Estimates, from a fitted model

Table. ML-estimated Poisson's ratio.
yttrium indium boride Y₃InB: 0.23
B4N: 0.16
C2 Ge1 Zr3: 0.22
NdBSO6 (space group P21/c): 0.30
zinc rhodium boride Zn₂RhB₂: 0.29
AlVSi2Mo2: 0.23
FeSb1.5S0.5: 0.20
Zn2PtN2: 0.33
Zn-Sn-Au compound Zn₂SnAu₂ (space group Cmmm, No. 65): 0.37
Li₄Ge₀.₉₆Si₀.₀₄S₄: 0.28
YGe₀.₁₅P₀.₈₅: 0.21
RhBr3: 0.27
manganese carbide Mn₃C₂: 0.25
Ta₀.₉₅C₀.₀₅N₀.₉₃₅: 0.26
B4Se3: 0.18
DyHg3SbP: 0.34
CoNiW (space group Fm-3m): 0.31
Ca1 H4 O6 Se1: 0.33
Hf2TiP2Cd: 0.26
F₂: 0.27
rubidium cesium chloride Rb₀.₀₃Cs₀.₉₇Cl: 0.27
Ho-Al-Mn compound Ho₂AlMn: 0.27
YbRu5: 0.31
Ce-Cr-Rh compound CeCrRh₄ (space group F4̄3m, No. 216): 0.35